Estimates from a network trained on simulations for possibly hypothetical materials

Within ML-HSE06, SrZn(CO₃)₂ (P2₁/c, no. 14) is found to have a reflectance below the gap of 0.0615.
Within ML-HSE06, NiPtF6 (R-3) is found to have a reflectance below the gap of 0.0665.
KZn4Sb3O12 (R3) was studied in ML-HSE06, where its reflectance below the gap equals 0.090.
Within ML-HSE06, CdBeO₂ (Pna2₁, no. 33) is found to have a reflectance below the gap of 0.106.
Within ML-HSE06, Ba₃AsP (P2₁/c, no. 14) is found to have a reflectance below the gap of 0.227.
Tl₂ZrCl₆ (Fm3̄m, no. 225) was studied in ML-HSE06, where its reflectance below the gap equals 0.098.
Within ML-r2SCAN, AlBF6 (Pbcm) is found to have a reflectance below the gap of 0.0240.
Within ML-HSE06, ordered Mg₀.₈₇₅Cd₀.₀₆₂₅Zn₀.₀₆₂₅O (Pmmm, no. 47) is found to have a reflectance below the gap of 0.079.
Within ML-HSE06, BaSb₂O(BO₃)₂ (Cmcm, no. 63) is found to have a reflectance below the gap of 0.091.
Lu(CO₃)Cl (Pnma, no. 62) was studied in ML-HSE06, where its reflectance below the gap equals 0.068.
Zn₄MnTe₅ (Cm, no. 8) was studied in ML-r²SCAN and r²SCAN+rVV10, where its reflectance below the gap equals 0.220.
Within ML-HSE06, β-Ni₂P₂O₇ is found to have a reflectance below the gap of 0.075.